formula & space group & theory & states at the Fermi level [per eV per atom] \\
\hline
Zn-Al-Bi compound Zn2Al3Bi2 & C2/m, monoclinic & ML-r2SCAN+rVV10 & 0.327 \\
lanthanum silver silicide (La5AgSi2) & I4/mcm, tetragonal & ML-r²SCAN & 0.89 \\
Nb2VC2 & C2/m & ML-r²SCAN & 0.427 \\
Hf-Ta-Cr compound HfTaCr4 & F-43m, cubic & ML-r²SCAN & 0.507 \\
SrCu2Zn5 & Immm & ML-r²SCAN & 0.408 \\
Mo2Ir5Rh10W3 & Cmcm & ML-r²SCAN & 0.670 \\
Sr4S3 & P4/mmm & ML-r²SCAN & 0.184 \\
Ba-Sn-Bi compound Ba2Sn3Bi2 & C2/m, monoclinic & ML-r2SCAN+rVV10 & 0.462 \\
yttrium cadmium platinum nitride (YCd2PtN) & P4/mmm, tetragonal & ML-r²SCAN & 0.289 \\
Mg12Co3Pd & Pmmn & ML-r²SCAN & 0.417 \\
Sc-Zr-Au-Zn compound ScZrAuZn & P4mm, tetragonal & ML-r²SCAN & 0.74 \\
P3Zn3Rh8 & Immm & ML-r²SCAN & 0.405 \\
Gd-Cu-Au compound GdCuAu4 & C2, monoclinic & ML-r²SCAN & 0.364 \\
Zr2CoIr2CuGa2 & P-4m2, tetragonal & ML-r²SCAN & 0.452 \\
Hf-Ir-Zn compound Hf3Ir2Zn & Cmmm, orthorhombic & ML-r²SCAN & 0.522 \\
yttrium manganese rhodium phosphide (Y2MnRh4P3) & P-4m2, tetragonal & ML-r²SCAN & 0.451 \\
Ba-Pt-Cu-Zn compound Ba2Pt4CuZn3 & P-4m2, tetragonal & ML-r²SCAN & 0.286 \\
GaCu2SnGeS6 & R-3m, rhombohedral & ML-r²SCAN & 0.222 \\
Hf-Cr-Bi compound Hf10CrBi5 & I422, tetragonal & ML-r²SCAN & 0.669 \\
SrCsPd4Ag2 & P-6m2 & ML-r²SCAN & 0.341 \\
Sn5SbTe4 & I4/m, tetragonal & ML-r2SCAN+rVV10 & 0.383 \\
titanium platinum carbide (Ti5Pt2C3) & R-3m, rhombohedral & ML-r²SCAN & 0.664 \\
Ba4Cu3Al & Pmm2 & ML-r²SCAN & 0.78 \\
titanium vanadium silicide (Ti3V2Si3) & Cmcm, orthorhombic & ML-r²SCAN & 0.575 \\